About these data: all values are estimated by a machine-learned model of the named method and are neither calculated nor measured. Some random noise has been added.

Surrogate DFT-HSE06 | Ga incorporated on the Si sublattice complexed with Re incorporated on the Ge sublattice in zinc-blende Si0.5Ge0.5 (long-range-ordered alloy) | pairing energy (isolated defects minus complex) for neutral pair from neutral constituents | 0.2 eV
The entry for one Se atom in place of a host Si atom in the interfacial region of La/Si(111) (remark: an idealized interface) records the surrogate DFT-r2SCAN segregation energy as -1.5 eV.
The table lists the surrogate DFT-HSE06 pair binding energy (neutral defects, energy cost of separating the pair) for N on a lattice site paired with Al on a lattice site (NGe–AlGe) in Ge as about 2.0 eV.
Q: What is the surrogate DFT-HSE06 incremental binding energy (separate cluster and interstitial minus the combined complex, all neutral) for the complex formed when the Al interstitial joins a vacancy with four Mg on neighbouring lattice sites in α-germanium? A: 3.1 eV.
According to surrogate DFT-r2SCAN, the segregation energy (best interface site versus semiconductor bulk, negative values favour pile-up) for Al at an interstitial site at the interface that Si(111) forms with WGe2 (remark: an idealized interface) equals about -2.8 eV.
The surrogate DFT-r2SCAN interface segregation energy (referenced to the dopant inside the semiconductor, negative if the best interface site attracts it) for the S_Si substitutional defect at the interface between Gd3Si5 and SiGe(100) (remark: an idealized interface) is -4.8 eV.
[surrogate DFT-r2SCAN] The interfacial segregation energy for FeB4 on Si(110) with an extra Li atom between lattice sites at the interface (remark: an idealized interface) is -0.1 eV.
For the relaxed interfacial work of separation of the Bi(0001)/Ta-terminated 211 MAX-structured Ta2AlC(0001) interface with 4.1 atoms of N per square nanometre (remark: this method has passed no lab check, and failed one on pairs that react), surrogate r2SCAN+rVV10 yields about 1.12 J/m2.
For Al on Si's site next to interstitial vanadium in zinc-blende SiGe (F-43m, an ordered alloy), the complex binding energy (energy released on pairing) for neutral pair from neutral constituents expected from surrogate DFT-HSE06 is 1.5 eV.
In surrogate DFT-HSE06, the binding energy (positive if they attract) (between neutral defects) associated with the complex formed by substitutional Li and substitutional Cd in germanium is 1.10 eV.
System: a Sc_Ge-Sc_i pair in zinc-blende Si0.5Ge0.5 (modeled as an ordered alloy); functional: surrogate DFT-HSE06; pairing energy (neutral pair from neutral constituents, energy released on pairing): 2.54 eV.
The table lists the surrogate DFT-r2SCAN relaxed work of adhesion for the Sn(100)/zircon-structured ZrSiO4(101) stack with 10.8 atoms/nm² of F between the layers (remark: not checked against measurements) as 1.61 J/m2.
For an interstitial Ta atom in the interfacial region of Hf2Ni (relaxed from COD 1524523)/Si(100) (remark: an idealized interface), the best-site segregation energy (interface minus semiconductor interior) expected from surrogate DFT-r2SCAN is -3.4 eV.
